ML estimates for materials that may not exist (not first-principles results)

1. Sc₃BC₃ (space group Cmcm, #63): ML-r2SCAN average sound velocity 5.09 km s⁻¹